- amorphous B₀.₅₉Ti₀.₃₅Ge₀.₀₆O₁.₇₀₅: ML-r2SCAN+rVV10 (remark: a learned potential made the glass) ρ 2.78 g/cm³